Estimates, from a fitted model

Columns: ML-estimated Debye θ [K]; ML-estimated enthalpy of formation ΔH_f [eV/atom]
TbSn2Cu, 250 -0.55
CaCu₂Sb₂, 234 -0.47
Cu₀.₆₃Fe₀.₃₇, 355 0.09
YbGaCu₄, 282 -0.28
Pt₀.₂₄Ag₀.₇₆, 239 -0.02
Ba₄MgZn₄Sb₆, 217 -0.77
Sm₃Nb₃H₂C₄I₅, 223 -0.9
SrCu₂P₂, 337 -0.66
TbB₂Ir₃, 401 -0.66
La₂₃Zn₄Co₇, 164 -0.18
Sr3Be2CoRhO8, 404 -2.5
Tm2Rh2In, 231 -0.8
Yb₂Ga₉Pt₃ (space group No. 15), 252 -0.70
DyY2ClO4, 373 -3.7
YbZn18.81Cd1.19Fe2, 299 -0.11
ZrCu₂Sn, 289 -0.39
Ba3Tl2O6, 250 -2.0
Ni₆Mo₆Pt, 439 -0.12
MnRhIn2.55Pb0.45, 220 -0.26
Mg₂.₉₉Y₀.₀₁Sb₁.₈₃P₀.₁₇, 235 -0.52
Ca₃AlSb₃, 253 -0.9
W₅SiNb₂ (space group No. 140), 364 -0.17
PMgPd (space group F-43m), 291 -0.71
CrGaFe₀.₅₃Co₁.₄₇, 392 -0.15